Estimates, from a fitted model

# ML-estimated static dielectric constant ε(0); ML-estimated melting point [K]; ML-estimated formation enthalpy [eV/atom]; ML-estimated Debye temperature θ_D [kelvins]
InCsSe2O6 = 8.7, 1073, -1.44, 243
Ta0.04Nb0.96V0.006Cu0.007BiO4.022 (space group Pnna) = 50, 1438, -2.21, 318
NaTaRb6O6 = 10.1, 1046, -2.01, 216
LiSb0.06Nb0.94ZnO4 (space group P4322) = 14.7, 1515, -2.49, 492
Ba2HoNbCe0.0171Zr0.0009O6.04 (space group Fm-3m) = 40.5, 2717, -3.44, 438
InP0.98Sb0.02 = 12.8, 1268, -0.34, 298
KO4VZn = 7.7, 1169, -2.28, 312
Cs12TlFe3IO12 = 9.9, 1051, -1.61, 168